Surrogate-model predictions

1. Nb (Im-3m), Re_Nb bound to a nearest-neighbour Nb vacancy, bcc: surrogate r2SCAN migration enthalpy 1.64 eV
2. Sc2O3 (Ia-3), +2 state of Pd_i, bixbyite: estimated HSE06 migration barrier 1.88 eV
3. tungstenite (WS2) (P63/mmc), vacancy left by a missing S atom and substitutional Mg on the W site side by side: ML-HSE06 equilibrium binding energy at mid-gap 0.87 eV
4. fluorite CaF2, Cu_Ca-Y_Ca complex: ML-HSE06 (remark: shallow levels aren't counted) transition level below conduction band (0/-2) 0.99 eV
5. BAs (F-43m), interstitial vanadium diffusion, zinc-blende, q = -1: ML-estimated hybrid DFT (HSE06) migration barrier 2.46 eV
6. 4H-SiC (P63mc), Si at a site normally held by C directly beside substitutional Cr on the Si site: ML-HSE06 defect-pair binding energy for Cr_Si(-1) + Si_C(0) → Cr_Si–Si_C(-1) 0.59 eV
7. cubic Y2O3 (Ia-3), Ga on the O site next to Ta replacing an Y atom: ML-predicted HSE06 (remark: shallow levels aren't counted) +5/+3 charge-state transition energy above the VBM 2.11 eV
8. wurtzite AlN, nearest-neighbor pair of interstitial carbon and chlorine in place of one nitrogen atom: surrogate HSE06 binding energy (positive if they attract) (Cl_N(+2) + C_i(-1) → Cl_N–C_i(+1)) 1.81 eV
9. alpha-BeO, C on the O sublattice paired with the Mg-on-Be substitution at nearest-neighbour distance: ML-predicted HSE06 (remark: shallow levels aren't counted) energy of the +2/+1 transition below the conduction band bottom 6.96 eV
10. HfZrO4 (Pc), I_O-Co_i complex, an ordered alloy: ML-predicted HSE06 pair binding energy (I_O(+3) + Co_i(+4) → I_O–Co_i(+7)) -1.5 eV
11. alpha-Al2O3 (R-3c), Ge at a site normally held by Al in the first coordination shell of an interstitial Be atom: ML-estimated HSE06 (remark: shallow levels aren't counted) position of the +1/-1 level above the VBM 6.31 eV
12. rhombohedral LaAlO3 (R-3c), B on Al's site next to N on O's site: ML-estimated HSE06 binding energy (positive if they attract) (B_Al(+1) + N_O(+4) → B_Al–N_O(+5)) 1.66 eV
13. InGaZnO4 (P2/m), nearest-neighbor pair of a Sn_Ga substitution and rhenium substituting for zinc, an ordered alloy: surrogate HSE06 (remark: shallow levels aren't counted) location of ε(+3/+2) above the valence band edge 2.31 eV
14. ZnS (F-43m), +2 state of W on Zn moving with a neighbouring V_Zn, zinc-blende: ML-estimated r2SCAN diffusion barrier 2.08 eV
15. α-quartz SiO2, nearest-neighbor pair of interstitial potassium and lithium replacing a silicon atom: surrogate HSE06 (remark: shallow levels aren't counted) 0/-1 level, VBM-referenced 2.97 eV
16. beta-Si3N4, complex of Mg at a Si site and a Cr atom at an interstitial site: estimated HSE06 binding energy of the complex formed via Mg_Si(0) + Cr_i(+2) → Mg_Si–Cr_i(+2) 2.86 eV
17. YF3 (Pnma), interstitial Co diffusion, orthorhombic, charge +3: ML-predicted HSE06 migration barrier 2.05 eV
18. monoclinic HfO2 (P21/c), Al substituting for Hf paired with a Na_Hf substitution: surrogate HSE06 binding energy (attraction positive) for Al_Hf(-1) + Na_Hf(-3) → Al_Hf–Na_Hf(-4) -0.1 eV
19. silicon, Ag_Si-Si_i pair: surrogate HSE06 binding energy (positive if they attract) (Fermi level at the valence band's top) 2.28 eV
20. zinc-blende GaAs (F-43m), Se on As's site next to interstitial C: surrogate HSE06 (remark: shallow levels aren't counted) CBM-referenced depth of ε(0/-1) 0.12 eV
21. β-Ga2O3, W atom occupying a Ga site beside Be at a Ga site: ML-predicted HSE06 binding energy (positive if they attract) (Be_Ga(-1) + W_Ga(0) → Be_Ga–W_Ga(-1)) 0.08 eV
22. quartz-type GeO2, C on O's site next to Mn on Ge's site: ML-predicted HSE06 binding energy for E_F pinned at mid-gap 1.12 eV
23. wurtzite GaN (P63mc), phosphorus replacing a nitrogen atom beside a niobium atom occupying a gallium site: surrogate HSE06 (remark: shallow levels aren't counted) transition level above valence band (+2/+1) 2.01 eV
24. bixbyite In2O3 (Ia-3), Te atom occupying an O site paired with a V_In vacancy: estimated HSE06 (remark: shallow levels aren't counted) ε(0/-1) above the valence band maximum 2.39 eV